C3H6MnN4O4 in Pca21 | ML-r2SCAN+rVV10 | ΔEf -0.62 eV/atom
Rh2MnIn in Fm-3m | ML-r²SCAN | ΔEf -0.52 eV/atom